# Learned estimates of DFT results for real and hypothetical materials

Within ML-r²SCAN, GaTi2TaO8 in P21/c (remark: without LO-TO splitting) is found to have a top optical phonon of 849 cm-1.

Within ML-r²SCAN, hexagonal In2Ta3S6 in P63/mcm (remark: without LO-TO splitting) is found to have a top optical phonon of 389 cm-1.

Within ML-r²SCAN, Bi2Zr2O5(ZrO3)2 in P41 (remark: without LO-TO splitting) is found to have a top optical phonon of 786 cm-1.

orthorhombic NaHgReO4 in Cmcm was studied in ML-r²SCAN (remark: without LO-TO splitting), where its top optical phonon equals 975 cm-1.